The (121) surface of TlWSbO6 [Ima2] was studied in ML-r²SCAN+rVV10, where its ionisation energy equals 6.5 eV.